Surrogate-model predictions

4H-SiC (P63mc), F on Si's site next to interstitial Na by surrogate hybrid DFT (HSE06) => complex binding energy for neutral defects (energy cost of separating the pair) 2.87 eV